Neural-network predictions for real and hypothetical materials:

[ML-r²SCAN+rVV10 with HSE06 band edges] VTe2/1L SnSe junction (remark: this method failed a lab check): electron injection barrier = 1.34 eV
[ML-DFT-r2SCAN] IrK2N2 in P-3m1, (10-10) surface: surface energy γ = 0.25 J m⁻²
[ML-r²SCAN+rVV10] SnSc4Ba3Te8 in P-3m1: Drude plasma frequency = 1.95 eV
[ML-DFT-r2SCAN] Pd9CaSr2 in R-3m: bulk modulus B0 = 107 GPa
[ML-DFT-r2SCAN] AlNiCu2 in P4mm: predicted band gap Eg = 0.00 eV
[ML-r²SCAN+rVV10] non-crystalline In-Ge-Al-O (cation ratio In:Ge:Al = 59:20:21) (remark: a learned potential made the glass): E_form = -2.06 eV atom⁻¹
[ML-r²SCAN+rVV10] La3Ba5Sb6 in Pc: predicted band gap Eg = 0.00 eV
[ML-r²SCAN+rVV10 with HSE06 band edges] Cu (111)/Ca-terminated CaSnO3 (010) interface: electron injection barrier = 0.78 eV